ML-r2SCAN+rVV10 gives rhombohedral K₄CaBr₆(11-20) (R-3c, #167) an ionization energy of 6.2 eV.